Rough figures, taken from calculations and perturbed at random.

For a system consisting of interstitial P in the amorphous film of an a-Zr0.50Si0.50/Si contact (site 2, 3 Zr and 3 Si neighbors, sample 2), the approximate HSE06 + spin-orbit coupling E_seg (bulk → site) is -1.69 eV.
According to approximate r²SCAN, the 3D migration energy Em (upper bound) for In migration by the interstitial mechanism in GeO2 (P3121, α-quartz, charge +1) (remark: The lowest form's or the saddle's largest moves, in the smaller cell and then in HSE06, add up to over 0.8 Å, so HSE06's value is less sure) equals 1.99 eV.
Approximate r2SCAN with HSE06 band edges ΦBn for an ErSi/β-Ga2O3 (-201) Schottky contact (remark: this method failed its lab check; 4f levels left out): -0.65 eV.
Estimated metastable E_CBM - E(−/2−) for the (C_O + Hf_Al) complex in α-Al2O3 (approximate HSE): 0.30 eV.
[approximate r²SCAN] The impurity energy in bulk germanium relative to bulk silicon for the Ge/Si(111) heterojunction with Cu incorporated interstitially at the interface (1.95×10¹⁴/cm²) (remark: another sort of site lies lower) is 0.62 eV.
With exchange and correlation described by approximate HSE, the E_CBM - E(+/0) for the (Ga_Zn + N_O) complex in InGaZnO4 (No. 10, chemically ordered alloy) is 1.46 eV.
The approximate r²SCAN functional places the impurity energy at the interface relative to the Si interior for a substitutional N impurity (Ge or Si site) at the Si0.75Ge0.25-on-Si(001) interface (0.84×10¹⁴/cm²) (remark: another sort of site lies lower; the alloy is an ordered stand-in; a nearly equal site gives another shift) at about -0.1 eV.
